Estimated by a model fitted to DFT

When the Zr–Na complex (Zr_Hf–Na_i) in o-HfO2 in #29 is calculated with surrogate HSE06 hybrid DFT (remark: shallow levels aren't counted), the (+/0) thermodynamic transition level above the valence band edge is 5.31 eV.
When Cl on C's site next to In on Si's site in 4H-SiC in P63mc is calculated with surrogate HSE06 hybrid DFT, the binding energy of the complex (positive if bound) for (Cl_C–In_Si)[+] formed from Cl_C[2+] + In_Si[-] is 1.6 eV.
We ran estimated HSE06 hybrid DFT on the Ga–C complex (Ga_Al–C_i) in corundum (Al2O3) and found that its binding energy of the complex (positive if bound) for neutral pair from neutral constituents is 0.22 eV.
We ran ML-predicted HSE06 hybrid DFT on migration of the Cu interstitial in diamond-cubic Si (q=+2) and found that its migration barrier is 0.32 eV.